Estimates for ideal, clean interfaces

ML-estimated r2SCAN+rVV10 run on film of Mo(110) [Im-3m] on Nb4O5(201) [P42/nmc] finished: work of separation = 3.1 J m-2